At the ML-r²SCAN level, Sr3Ca2Mn3Cu3Ge10 [I-4m2] shows a compression modulus of 66 GPa.
At the ML-r²SCAN level, HfMgZn$_4$ [#216] shows a compression modulus of 101 GPa.